Values estimated by a neural network for possibly hypothetical materials (not simulated directly)

La3Cr7Pd2 (R-3m)
functional: ML-r²SCAN
interband ε2 (5 eV): 8.1

Sb6H6N2O3 (P-1)
functional: ML-r²SCAN
r2SCAN gap without the coupling: 2.2 eV

FrVTeO6 (P-31c)
functional: ML-r²SCAN
electron density of states mass: 2.5 m_e

orthorhombic Sc2NiGa4 (Amm2, No. 38)
functional: ML-r²SCAN
transverse sound speed: 3.2 km/s

cubic PdMn (P213, No. 198), (110) slab
functional: ML-r²SCAN
tensile surface stress averaged over directions: 1.1 N/m

tetragonal HfTe (I41md, No. 109)
functional: ML-HSE
estimated band gap with spin-orbit coupling: 0.0 eV

GaAlP2 (P-4m2), Sm on Ga's site, in the growth that favours it most
functional: ML-r2SCAN with HSE06 band edges
remark: further charges may be stable
formation energy with Fermi level at valence band top (charge 0): 2.5 eV

orthorhombic Cs4Mn3(AsF6)F9 (Cmcm, No. 63), at 300 K
functional: ML-r2SCAN+U
frequency below which heat is carried (50%): 32 cm-1